Machine-learning estimates, not calculations

Formula & Space group & Case & Functional & Remark & Result \\
\hline
zinc-blende AlAs & F-43m & C on As's site next to F on As's site & estimated HSE06 & - & binding energy E$_{b}$ (energy cost of separating the pair) for Fermi level at the conduction band minimum -0.26 eV \\
4H-SiC & P63mc & Be on Si's site next to interstitial Cu & ML-HSE06 & - & binding energy E$_{b}$ (energy cost of separating the pair) for (Be$_\text{Si}$–Cu$_\text{i}$)[0] from Be$_\text{Si}$[-] + Cu$_\text{i}$[+] 1.7 eV \\
HfZrO$_{4}$ & Pc, #7 & calcium-magnesium pair (Ca$_\text{Zr}$–Mg$_\text{Hf}$), atomically ordered alloy & estimated HSE06 & shallow levels aren't counted & E$_{CBM}$ - E(0/-) 4.29 eV \\
rhombohedral LaAlO$_{3}$ & R$\bar{3}$c, #167 & diffusion of interstitial tin, net charge +4 & ML-predicted r²SCAN & - & migration barrier 2.16 eV \\
hexagonal GaN & - & silicon-vacancy pair (Si$_\text{Ga}$–V$_\text{Ga}$) & ML-predicted HSE06 & - & binding energy E$_{b}$ (energy cost of separating the pair) for neutral pair from neutral constituents 2.66 eV \\
zinc-blende GaAs & F-43m & As on Ga's site next to Sc on Ga's site & ML-HSE06 & - & binding energy E$_{b}$ (energy cost of separating the pair) for Fermi level at the valence band maximum 0.04 eV \\
wurtzite BeO & P6$_{3}$mc, #186 & diffusion of interstitial hafnium, doubly positive & surrogate r²SCAN & - & migration barrier 1.62 eV \\
HfO$_{2}$ & Pca2$_{1}$, #29 & silicon-silicon pair (Si$_\text{Hf}$–Si$_\text{O}$) & ML-predicted HSE06 & - & binding energy E$_{b}$ (energy cost of separating the pair) for (Si$_\text{Hf}$–Si$_\text{O}$)[4+] from Si$_\text{Hf}$[0] + Si$_\text{O}$[4+] 3.25 eV \\